formula  space group  case  functional  remark  result
CaTi2O4  Pnma, #62  -  ML-r2SCAN+U  -  bulk modulus 172 GPa
GaBi3O6  P-1, #2  point defect Bi_{i}, optimal growth conditions for forming the defect  ML-r2SCAN with HSE06 band edges  further charges may be stable  formation energy with Fermi level in mid gap 2.48 eV
CuPd(110) coating on LiCl(110)  -  -  ML-r2SCAN+rVV10 with HSE06 band edges  -  electron barrier 4.09 eV
PdGa2O5  R-3m  -  ML-r²SCAN  -  shear modulus 68 GPa
AgPO4(10-1) surface  C2/c, #15  from the bulk band edges  ML-r²SCAN  -  ionization potential 8.22 eV
Nb3Sn on diamond(111)  -  -  ML-r2SCAN with HSE06 band edges  this method failed a lab check  electron barrier 4.01 eV
amorphous Ge86Ti14 oxynitride with 24% N  -  -  ML-r²SCAN  a learned potential made the glass  formation energy -1.80 eV/atom
CaGa2Sb2  P63/mmc, #194  -  ML-r2SCAN+rVV10  -  formation energy -0.54 eV/atom
Ni3Mo/a-HfSiO4 stack  -  -  ML-r²SCAN  a learned potential made the glass  unrelaxed work of separation 1.06 J/m²
Ta2Se/ML MoSSe (S side down) junction  -  -  ML-r2SCAN+rVV10  -  unrelaxed work of separation 0.37 J/m²
KAg4Nb16Te16  P4/m, #83  -  ML-r2SCAN+rVV10  -  bulk modulus 33.6 GPa
β-Al0.25Ga1.75O3/β-Al0.75In0.5Ga0.75O3 on β-In0.5Ga1.5O3(−201)  -  -  an ML model of a dielectric-dependent hybrid+SOC  this method failed a lab check  hole barrier from the first layer into the second -0.11 eV
CsNbO3(001) surface  C2/m, #12  -  ML-r²SCAN  -  ionization potential 4.38 eV
Gd6TaO12  R-3, #148  -  ML-r²SCAN  -  mean linear thermal expansion at 300 K 8.9 ppm/K
Mn3La  R-3m, #166  -  ML-r²SCAN  -  formation energy 0.06 eV/atom
Ir  Fm-3m, #225  tin dissolved at low concentration  ML-r²SCAN  -  heat of solution from its element 0.57 eV
amorphous S57Na27Ba16 oxide  -  -  ML-r2SCAN+rVV10  a learned potential made the glass  formation energy -2.20 eV/atom
ScInFe3Ni6Ag  Pmm2, #25  -  ML-r²SCAN  -  plasma frequency 4.28 eV
InP/a-BYO3 interface  -  -  ML-r2SCAN with hybrid band edges  a learned potential made the glass; this method failed a lab check  electron barrier 3.36 eV
hexagonal Hf(10-10)/cubic Cu3TaS4(100) junction  -  -  ML-r2SCAN+rVV10  this method failed a lab check  work of separation 2.43 J/m²
MgMn7Se8  F-43m, #216  point defect Se_{Mn}, optimal growth conditions for forming the defect  ML-r2SCAN with HSE06 band edges  further charges may be stable  formation energy with Fermi level in mid gap 1.81 eV
ZrTi2PtY  C2/c  -  ML-r²SCAN  -  plasma frequency 2.14 eV
Pd5O6(01-12) surface  P-3m1, #164  -  ML-r²SCAN  -  work function 5.49 eV
amorphous Y68Sc32 oxynitride with 11% N  -  -  ML-r2SCAN with HSE06's shift  a learned potential made the glass; this method failed a lab check  predicted Tauc gap 3.86 eV